Estimates, from a fitted model

For each compound: ML-estimated energy gap [electron volts]; ML-estimated enthalpy of formation [eV/atom]
Ag6Mo9.5S0.5O33 is 2.85 -1.61
La(LuS2)3 is 2.21 -2.34
In1.94Al0.06FeS4 is 1.42 -0.71
Y3Mn2In9S20 is 1.75 -1.13
Li6InClO4 is 4.93 -2.07
Sc3In3Sn2O11 is 3.16 -2.57
Cu2.4Ag0.6AsSe4 is 0.65 -0.16
RbGdZnTe3 is 2.04 -1.24